Compound & Theory & Remark & Formation energy relative to the pure elements [eV per atom] \\
\hline
amorphous iron-magnesium-boron (47 at.% Fe, 24 at.% Mg and 29 at.% B) & ML-DFT-r2SCAN & a learned potential made the glass & 0.04 \\
non-crystalline B-Si-Sr-Zr-O (cation ratio B:Si:Sr:Zr = 41:40:11:8) & ML-r2SCAN+rVV10 & a learned potential made the glass & -2.91 \\
non-crystalline Hf-B-Ta-O (cation ratio Hf:B:Ta = 62:33:5) & ML-r2SCAN+rVV10 & a learned potential made the glass & -3.33 \\
non-crystalline IGZO (Ga:In:Zn = 50:29:21) & ML-r2SCAN+rVV10 & a learned potential made the glass & -1.85 \\
amorphous Co81Sc11Zr8 & ML-DFT-r2SCAN & a learned potential made the glass & -0.03 \\
non-crystalline Nb-Te-Ti-O (cation ratio Nb:Te:Ti = 42:33:25) & ML-r2SCAN+rVV10 & a learned potential made the glass & -2.41 \\
amorphous Se93Sn7 oxide & ML-r2SCAN+rVV10 & a learned potential made the glass & -1.09 \\
non-crystalline Ga-Mg-In-W-O (cation ratio Ga:Mg:In:W = 40:27:18:15) & ML-r2SCAN+rVV10 & a learned potential made the glass & -2.22 \\
amorphous Ni55W45 oxide & ML-r2SCAN+rVV10 & a learned potential made the glass & -2.02 \\
amorphous Ge16Ag6Te49S29 & ML-r2SCAN+rVV10 & a learned potential made the glass & -0.02 \\
non-crystalline W-Na-O (cation ratio W:Na = 52:48) & ML-r2SCAN+rVV10 & a learned potential made the glass & -2.31 \\
amorphous Si74N26 at 2.426 g/cm³ & ML-r2SCAN+rVV10 & a learned potential made the glass & -0.27 \\
amorphous titanium-zirconium (55 at.% Ti and 45 at.% Zr) & ML-DFT-r2SCAN & a learned potential made the glass & 0.14 \\
non-crystalline B-Si-Ge-La-O (cation ratio B:Si:Ge:La = 37:29:20:14) & ML-r2SCAN+rVV10 & a learned potential made the glass & -2.66 \\
amorphous Sb31As8Se61 & ML-r2SCAN+rVV10 & a learned potential made the glass & -0.14 \\
non-crystalline Al-Hf-La-Mg-O (cation ratio Al:Hf:La:Mg = 42:29:19:10) & ML-r2SCAN+rVV10 & a learned potential made the glass & -3.48 \\